Estimates, from a fitted model

Columns: ML-estimated band gap [eV]; ML-estimated formation enthalpy [eV/atom]; ML-estimated Debye temperature θ_D [kelvins]; ML-estimated melting temperature T_m [K]
MnZn0.9Co0.1S2 | 2.91, -0.99, 307, 1620
Sr4Si4H2O13 | 6.93, -3.09, 470, 1605
Al4In3P7 | 2.32, -0.56, 393, 1625
TiFe1.98Ga0.02O5 | 2.06, -2.28, 585, 1755
Cs3F6La | 8.94, -3.49, 174, 1155
EuCa2Bi2 | 0.59, -1.08, 184, 1587
As2Se2O9 | 4.41, -1.15, 347, 835
InGeAsSe | 0.81, -0.34, 199, 1002